Machine-learning estimates, not calculations

Task: estimate the estimated DFT-HSE06 result for a pair made of an O-on-C substitution and an Y-on-C substitution in 4H-SiC.
Answer: pairing energy for neutral pair from neutral constituents (isolated defects minus complex) 2.29 eV